Compound	Space group	Case	Functional	Result
RbLiRe$_{2}$O$_{8}$	No. 12	-	ML-DFT (r2SCAN)	m$_{h}$* 7 mₑ
Ca2InTaO6	P21/c	-	ML-DFT (r2SCAN)	m$_{h}$* 4 mₑ
Ga$_{2}$SiS$_{5}$	No. 2	-	ML-r2SCAN+rVV10	m$_{h}$* 1.7 mₑ
TlInO2(OH)2	Pm	-	ML-DFT (r2SCAN)	m$_{h}$* 2.5 mₑ
sodium pyrosilicate	No. 113	-	ML-DFT (r2SCAN)	m$_{h}$* 13 mₑ
RbTlZnBH$_{4}$Cl$_{3}$	No. 4	-	ML-DFT (r2SCAN)	m$_{h}$* 3.0 mₑ
LiCr(AsO4)F	P-1	-	ML-r2SCAN+U	m$_{h}$* 7 mₑ
BaIn2GeS6	C2/c	-	ML-r2SCAN+rVV10	m$_{h}$* 1.5 mₑ
potassium barium phosphate	No. 33	-	ML-r2SCAN+U	m$_{h}$* 9 mₑ
Rb$_{4}$PoO$_{4}$	No. 2	-	ML-DFT (r2SCAN)	m$_{h}$* 17 mₑ
CsCa(P3)3·H2O	P-1	-	ML-DFT (r2SCAN)	m$_{h}$* 2.2 mₑ
YAuTeS	No. 156	-	ML-r2SCAN+rVV10	m$_{h}$* 0.5 mₑ
SnOF$_{2}$	No. 4	-	ML-DFT (r2SCAN)	m$_{h}$* 7 mₑ
RaNi$_{2}$V$_{2}$O$_{8}$	No. 110	-	ML-r2SCAN+U	m$_{h}$* 8 mₑ
SrCrMnWO$_{6}$	No. 82	-	ML-r2SCAN+U	m$_{h}$* 5 mₑ
Li$_{2}$Si$_{3}$Ag$_{4}$Te$_{9}$	No. 35	-	ML-r2SCAN+rVV10	m$_{h}$* 0.6 mₑ
AgZn$_{2}$AlTe$_{3}$S	No. 8	carriers: holes	ML-HSE06 with spin-orbit coupling where it matters, averaged at 300 K, over all directions	⟨m$_{h}$*⟩ (HSE06) 0.5 mₑ
Rb$_{7}$InTe$_{4}$	No. 166	-	ML-r2SCAN+rVV10	m$_{h}$* 10 mₑ
LiScS$_{2}$	No. 166	-	ML-DFT (r2SCAN)	m$_{h}$* 0.8 mₑ
SrCa$_{2}$ZnF$_{8}$	No. 65	-	ML-DFT (r2SCAN)	m$_{h}$* 7 mₑ
Be$_{2}$Al$_{3}$BS$_{8}$	No. 5	-	ML-DFT (r2SCAN)	m$_{h}$* 1.3 mₑ
TaSbO5	P21/m	-	ML-DFT (r2SCAN)	m$_{h}$* 3.2 mₑ
La$_{6}$SnPtI$_{4}$Br$_{8}$	No. 31	-	ML-r2SCAN+rVV10	m$_{h}$* 2.5 mₑ
C15H13Cl3LaN3O	P-1	-	ML-r2SCAN+rVV10	m$_{h}$* 7 mₑ
TlLiNpS$_{3}$	No. 63	-	ML-r2SCAN+rVV10	m$_{h}$* 3.0 mₑ
Fr5Cs6Rb4H15	I41/acd	-	ML-r2SCAN+rVV10	m$_{h}$* 0.8 mₑ
Sr$_{2}$Tc$_{3}$O$_{8}$	No. 12	-	ML-DFT (r2SCAN)	m$_{h}$* 7 mₑ
VWF6	R-3	-	ML-r2SCAN+U	m$_{h}$* 10 mₑ
Ba$_{2}$GeSe$_{4}$	No. 40	-	ML-DFT (r2SCAN)	m$_{h}$* 1.4 mₑ
CsTi5PoCl14	P21	-	ML-r2SCAN+U+rVV10	m$_{h}$* 10 mₑ
Pb2GeBr6	P-31m	-	ML-r2SCAN+rVV10	m$_{h}$* 1.1 mₑ
MnGeOTe	No. 11	-	ML-DFT (r2SCAN)	m$_{h}$* 0.5 mₑ